Estimated by a model fitted to DFT

Task: estimate the ML-predicted HSE06 result for Y on Ca's site next to interstitial Li in fluorite CaF2.
Answer: binding energy (positive if they attract) (between neutral defects) 1.45 eV

Q: What does ML-predicted HSE06 give for the complex formed by vanadium in an interstitial position and arsenic-site silicon in zinc blende aluminum arsenide?
A: The pair binding energy for (Si_As-vanadiumᵢ)× from Si_As′ + vanadiumᵢ• (energy cost of separating the pair) is 0.7 eV.

Q: What does ML-predicted HSE06 give for boron on the silicon site paired with substitutional magnesium on the silicon sublattice in 4H-SiC?
A: The binding energy (positive if they attract) (B_Si(-1) + Mg_Si(-2) → B_Si–Mg_Si(-3)) is -0.86 eV.

Q: What does ML-HSE06 give for C on Ge's site next to Sb on Ge's site in germanium?
A: The complex binding energy, C_Ge(0) + Sb_Ge(+1) + 2 e⁻ → C_Ge–Sb_Ge(-1) is 0.13 eV.

Task: estimate the ML-predicted HSE06 result for a hydrogen atom at an interstitial site beside substitutional boron on the carbon sublattice in diamond.
Answer: binding energy (attraction positive) for B_C(-1) + H_i(+1) → B_C–H_i(0) 2.07 eV

Task: estimate the ML-HSE06 result for Be on Hf's site next to N on O's site in polar orthorhombic HfO2 (remark: shallow levels aren't counted).
Answer: +1/0 thermodynamic level (from VBM) 2.51 eV

Q: What does ML-predicted HSE06 give for the Li_Ge-Ni_Ge complex in rutile GeO2 (P42/mnm)?
A: The binding energy (Fermi level at mid-gap) is 0.14 eV.

Q: What does ML-predicted HSE06 give for W on the Zr sublattice next to Sr substituting for Zr in monoclinic ZrO2 (remark: shallow levels aren't counted)?
A: The +3/+2 charge-state transition energy above the VBM is 0.27 eV.

Task: estimate the surrogate HSE06 result for a single Na atom replacing Si with C occupying one Si site as its nearest neighbour in beta-Si3N4 (P63/m).
Answer: binding energy (positive if they attract) (between neutral defects) 1.95 eV

Q: What does surrogate HSE06 give for a nearest-neighbor pair of substitutional Re on the Mg sublattice and C substituting for Mg in rock-salt MgO (remark: shallow levels aren't counted)?
A: The transition level below conduction band (+1/0) is 1.94 eV.

Task: estimate the estimated HSE06 result for the Hf_Y-Ti_Y complex in bixbyite Y2O3.
Answer: fixed-charge binding energy (q = -2) 0.08 eV

Q: What does ML-HSE06 give for Ta in place of one Al atom next to a V_O vacancy in θ-Al2O3 (C2/m)?
A: The equilibrium binding energy at mid-gap is 0.47 eV.

Q: What does ML-predicted r2SCAN give for Mg_i [0] in Si (diamond-cubic)?
A: The migration barrier is 1.22 eV.

Q: What does ML-predicted r2SCAN give for migration of interstitial B in WSe2 (P63/mmc) (bulk 2H, charge +1)?
A: The rate-limiting migration barrier is 1.04 eV.

Task: estimate the ML-estimated HSE06 result for In at a Hf site beside substitutional Be on the Zr sublattice in HfZrO4 (Pc) (an ordered alloy) (remark: shallow levels aren't counted).
Answer: -1/-3 thermodynamic level below the CBM 3.86 eV

Q: What does ML-estimated HSE06 give for the V_In-O_i complex in bixbyite In2O3?
A: The binding energy for E_F pinned at mid-gap is 1.73 eV.